UPa3In3AuO16 (space group R3) / ML-DFT (r2SCAN) (remark: without LO-TO splitting) / ω_max(Γ): 743 1/cm
In5P3S3 (space group Pmm2) / ML-r²SCAN+rVV10 (remark: without LO-TO splitting) / ω_max(Γ): 376 1/cm
HfNiZn5 (space group P4/mmm) / ML-DFT (r2SCAN) (remark: without LO-TO splitting) / ω_max(Γ): 244 1/cm
BaVS2O8 (space group C2/c) / ML-DFT (r2SCAN) (remark: without LO-TO splitting) / ω_max(Γ): 1222 1/cm
Ni4MnHgS8 (space group R3m) / ML-r²SCAN+rVV10 (remark: without LO-TO splitting) / ω_max(Γ): 396 1/cm
HTaN2 (space group R-3m) / ML-DFT (r2SCAN) (remark: without LO-TO splitting) / ω_max(Γ): 2796 1/cm
CsSeS3 (space group P1) / ML-r²SCAN+rVV10 (remark: without LO-TO splitting) / ω_max(Γ): 494 1/cm
AcB3O6 (space group Ibam) / ML-r²SCANh (remark: without LO-TO splitting) / ω_max(Γ): 1404 1/cm
Bi2K3Br9 (space group P-3m1) / ML-r²SCAN+rVV10 (remark: without LO-TO splitting) / ω_max(Γ): 196 1/cm
Cd4KP3 (space group R-3m) / ML-r²SCANh (remark: without LO-TO splitting) / ω_max(Γ): 284 1/cm
Tc2Cu2O7 (space group Imm2) / ML-r²SCAN+U (remark: without LO-TO splitting) / ω_max(Γ): 818 1/cm
Ca2SnO4 (space group Cmce) / ML-DFT (r2SCAN) (remark: without LO-TO splitting) / ω_max(Γ): 724 1/cm
Li2WO4 (space group Fd-3m) / ML-DFT (r2SCAN) (remark: without LO-TO splitting) / ω_max(Γ): 937 1/cm
Bi2NiCa6 (space group P-62m) / ML-r²SCAN+rVV10 (remark: without LO-TO splitting) / ω_max(Γ): 215 1/cm
LuY2C9N15 (space group P6_3) / ML-r²SCANh (remark: without LO-TO splitting) / ω_max(Γ): 2322 1/cm
CaNaRbI3Br (space group Pnma) / ML-DFT (r2SCAN) (remark: without LO-TO splitting) / ω_max(Γ): 209 1/cm
GaCa2CuTe4 (space group P4/nbm) / ML-HSEsol (remark: without LO-TO splitting) / ω_max(Γ): 234 1/cm
SnNi4Sc2P5 (space group F-43m) / ML-DFT (r2SCAN) (remark: without LO-TO splitting) / ω_max(Γ): 405 1/cm
Sc3Co2 (space group P-3m1) / ML-DFT (r2SCAN) (remark: without LO-TO splitting) / ω_max(Γ): 249 1/cm
HfBi2CaO8 (space group P4/mnc) / ML-DFT (r2SCAN) (remark: without LO-TO splitting) / ω_max(Γ): 718 1/cm
Ga2CrAgO4 (space group P-6m2) / ML-DFT (r2SCAN) (remark: without LO-TO splitting) / ω_max(Γ): 698 1/cm
NbGd3O7 (space group Pc) / ML-DFT (r2SCAN) (remark: without LO-TO splitting) / ω_max(Γ): 818 1/cm
BiSrS2F (space group P4/nmm) / ML-r²SCAN+rVV10 (remark: without LO-TO splitting) / ω_max(Γ): 369 1/cm
Ag2RhAsO4 (space group P1) / ML-DFT (r2SCAN) (remark: without LO-TO splitting) / ω_max(Γ): 748 1/cm